Approximate values from a learned model for known or invented materials.

Q: What does ML-RPBE give for the (10-11) surface of CoLa3Al4 (space group R3)?
A: The O adsorption energy (RPBE) is -2.30 eV.